In2 Ir1 Mg2 Pt1 [P42/nnm]
functional: ML-DFT (LDA)
shear modulus: 50 GPa

SiGe(001) covered by InP3
functional: ML-r2SCAN with HSE06 band edges
remark: this method failed a lab check
electron barrier: 0.51 eV

BeRe2O8 (beryllium perrhenate) [C2/m], rhenium self-interstitial (Re_i)
functional: ML-r2SCAN with HSE06 band edges
remark: further charges may be stable
transition level above valence band (+1/0): 3.41 eV

Y2SbO2 [Cmce], (210) surface
functional: ML-r2SCAN+rVV10
surface energy: 1.06 J/m²